Output of a DFT surrogate for real and hypothetical materials (not first-principles results).

formula	space group	case	functional	remark	result
Ba5(BO3)3I	C222_1, No. 20	-	ML-r2SCAN with spin–orbit coupling	-	spin-splitting energy ΔE (CB) 0.0 meV
Ba3Al5ZnGeAu5	P1, No. 1	-	ML-r2SCAN	-	interband contribution to ε_2 at 0.75 eV 46.1
YIr6In6	Immm, No. 71	-	ML-r2SCAN	-	solar absorptance of an opaque sample 40.7 %
PbCl2F8	I422, No. 97	-	ML-r2SCAN	-	r2SCAN-calculated gap in the absence of spin-orbit effects 4.17 eV
ScNb2Co2Si4Pb2	P4mm, No. 99	-	ML-r2SCAN	-	reflectivity at 450 nm 49.9 %
KLaO2(0001)/CdTe(110) heterojunction	-	-	ML-r2SCAN+rVV10 with HSE06 band edges	-	conduction band step from CdTe to KLaO2 4.70 eV
ScCo4Au	F-43m	-	ML-r2SCAN	-	atomisation energy per atom including spin-orbit effects 4.58 eV atom⁻¹
chalcopyrite copper aluminium ditelluride	-	-	ML-r2SCAN and r2SCAN+rVV10	-	ε_ion 1.46
Ba5Sn2N6	C2/c, No. 15	-	ML-HSE06	-	estimated E_g (with SOC) 1.95 eV
SrAc2TiO6	R-3, No. 148	-	ML-r2SCAN	-	polaron mass for holes 5.1 m₀
FeW2O5	Cmcm	-	ML-r2SCAN+U	-	electron effective mass m_e* along the c direction 4.7 m₀
BaLaGaO4	I4mm, No. 107	-	ML-r2SCAN	-	combined IR intensity of all vibrational modes 5777 km/mol
Ca3Ru4In4	I-43m, No. 217	-	ML-r2SCAN	-	energy of cohesion 3.92 eV atom⁻¹
pyrochlore gadolinium iridate	-	-	ML-r2SCAN	-	position of the reflectivity dip 683 nm
AgIr7N16	P1, No. 1	-	ML-r2SCAN	-	cell volume per atom 9.53 Å³/atom
Fe4Mo3O14	P4_2/mcm, No. 132	-	ML-r2SCAN+U	-	net magnetization 0.008 T
LiVTe2	P-3m1, No. 164	-	ML-r2SCAN	-	F_vib(1000 K) -433 meV per atom
MgCu2 on InAlP2(001)	-	-	ML-r2SCAN with HSE06 band edges	this method failed a lab check	p-type SBH 1.27 eV
Nb3Te2	Aem2, No. 39	-	ML-r2SCAN	-	first-moment Debye temperature 303 K
BeHF	P4/nmm, No. 129	at 300 K	ML-r2SCAN+rVV10	-	mode-heat-capacity-weighted average anharmonic linewidth as a percentage of frequency 2.71
a-Al0.51Ga0.49O1.5	-	-	ML-r2SCAN+rVV10	a learned potential made the glass	bond length averaged over all bonds 1.850 Å
PaNi4Rh	F-43m	-	ML-r2SCAN	-	Debye temperature θ_D 379 K
Sr2BaRhO5	Cmc21	-	ML-r2SCAN	-	electron effective mass m_e* along the c direction 14.8 m₀
Sr3CdS4	Pmn21	-	ML-r2SCAN	-	density 3.56 g/cm³
GaRuO4	I4_1md, No. 109	at 300 K	ML-r2SCAN+U	-	upper cut-off frequency enclosing 90% of the integrated spectral thermal conductivity κ(ω) 208 cm⁻¹
CaTa4Au2	P4_2/mnm, No. 136	-	ML-r2SCAN	-	ρλ along the most favorable axis 12.7 ×10⁻¹⁶ Ω m²
Co2Ni2Ir	C2/m, No. 12	-	ML-r2SCAN	-	C44 133.9 GPa
Sr2RhTiMg4	Amm2, No. 38	-	ML-r2SCAN	-	real part ε_1 of the complex permittivity for 633 nm light -5.8
Nb8Ge9Sb7	P4mm, No. 99	-	ML-r2SCAN	-	solar absorptance of an opaque sample 49.1 %
TlSeO3F	R-3m, No. 166	-	ML-r2SCAN+rVV10	-	cell volume per atom 17.0 Å³/atom
Dy2Ge3O9	P-1, No. 2	-	ML-r2SCAN shifted to the HSE06 gap	-	birefringence at 589 nm 0.035
Sr2CuZnO2S2	P3m1, No. 156	-	ML-r2SCAN	-	spin polarisation P(E_F) -74 %